monoclinic BiSb3Te6 in P2_1/m, No. 11 by ML-r2SCAN+rVV10 => hole mass 0.57 m_e
triclinic Cs6SrSn2Pb6S12 in P1, No. 1 by ML-r2SCAN+rVV10 => hole mass 1.19 m_e